Properties predicted by machine learning for possibly hypothetical materials (not simulated directly)

ML-r2SCAN+rVV10 run on amorphous Ge–Se–S (11 at.% Ge, 20 at.% Se and 69 at.% S) (remark: a learned potential made the glass) finished: mass density = 2.68 g/cm3
ML-r2SCAN+rVV10 run on amorphous hafnium zirconium tellurium oxide (Zr/(Hf+Zr+Te) = 0.35, Te/(Hf+Zr+Te) = 0.1) (remark: a learned potential made the glass) finished: mass density = 7.62 g/cm3
ML-r2SCAN+rVV10 run on amorphous Si-B-O-N (cation ratio Si:B = 79:21, N/(N+O) = 0.5) (remark: a learned potential made the glass) finished: mass density = 2.55 g/cm3
ML-r2SCAN+rVV10 run on amorphous Mg–In–As–Se (51 at.% Mg, 28 at.% In, 12 at.% As and 9 at.% Se) (remark: a learned potential made the glass) finished: mass density = 4.14 g/cm3
ML-r2SCAN run on amorphous Ni–Ir–Ta (56 at.% Ni, 32 at.% Ir and 12 at.% Ta) (remark: a learned potential made the glass) finished: mass density = 14.94 g/cm3
ML-r2SCAN+rVV10 run on amorphous GeTiCaBOx (Ge:Ti:Ca:B = 58:15:14:13) (remark: a learned potential made the glass) finished: mass density = 3.68 g/cm3
ML-r2SCAN+rVV10 run on amorphous W71Hf29 oxide (remark: a learned potential made the glass) finished: mass density = 6.06 g/cm3
ML-r2SCAN+rVV10 run on amorphous Zn67W24Ga5In4 oxide (remark: a learned potential made the glass) finished: mass density = 6.04 g/cm3
ML-r2SCAN+rVV10 run on amorphous SiBYCaOx (Si:B:Y:Ca = 41:26:22:11) (remark: a learned potential made the glass) finished: mass density = 3.10 g/cm3
ML-r2SCAN+rVV10 run on amorphous Ge–Sb–Se (55 at.% Ge, 12 at.% Sb and 33 at.% Se) (remark: a learned potential made the glass) finished: mass density = 5.10 g/cm3
ML-r2SCAN+rVV10 run on amorphous titanium silicon oxide (Si/(Ti+Si) = 0.37) (remark: a learned potential made the glass) finished: mass density = 3.13 g/cm3
ML-r2SCAN run on amorphous Zn–Zr (66 at.% Zn and 34 at.% Zr) (remark: a learned potential made the glass) finished: mass density = 7.03 g/cm3
ML-r2SCAN+rVV10 run on amorphous Hf81Sc19 oxynitride with 24% N (remark: a learned potential made the glass) finished: mass density = 8.86 g/cm3
ML-r2SCAN+rVV10 run on amorphous AlZrHfOx (Al:Zr:Hf = 64:19:17) (remark: a learned potential made the glass) finished: mass density = 5.02 g/cm3
ML-r2SCAN+rVV10 run on amorphous Ga–As–Se (7 at.% Ga, 22 at.% As and 71 at.% Se) (remark: a learned potential made the glass) finished: mass density = 4.41 g/cm3
ML-r2SCAN+rVV10 run on amorphous Ge11Te43Se46 (remark: a learned potential made the glass) finished: mass density = 4.96 g/cm3
ML-r2SCAN+rVV10 run on amorphous AlGaGeOx (Al:Ga:Ge = 60:33:7) (remark: a learned potential made the glass) finished: mass density = 4.00 g/cm3
ML-r2SCAN run on amorphous Ni–Si (26 at.% Ni and 74 at.% Si) (remark: a learned potential made the glass) finished: mass density = 4.39 g/cm3
ML-r2SCAN+rVV10 run on amorphous BSiOx (B:Si = 75:25) (remark: a learned potential made the glass) finished: mass density = 2.05 g/cm3
ML-r2SCAN+rVV10 run on amorphous SiNaOx (Si:Na = 69:31) (remark: a learned potential made the glass) finished: mass density = 2.32 g/cm3
ML-r2SCAN+rVV10 run on amorphous silicon aluminum indium oxide (Al/(Si+Al+In) = 0.15, In/(Si+Al+In) = 0.08) (remark: a learned potential made the glass) finished: mass density = 2.60 g/cm3
ML-r2SCAN+rVV10 run on amorphous In58Zn22Ga20 oxide (remark: a learned potential made the glass) finished: mass density = 6.35 g/cm3
ML-r2SCAN+rVV10 run on amorphous Al-W-Ca-O-N (cation ratio Al:W:Ca = 73:24:3, N/(N+O) = 0.49) (remark: a learned potential made the glass) finished: mass density = 4.81 g/cm3
ML-r2SCAN+rVV10 run on amorphous Ge–Sb–Te (12 at.% Ge, 76 at.% Sb and 12 at.% Te) (remark: a learned potential made the glass) finished: mass density = 6.00 g/cm3